crystal, space group, theory, elastic stiffness C33 [GPa]
GaZnAu₂Mg, #156, ML-r²SCAN, 179
AlZr₂N, #59, ML-r²SCAN, 259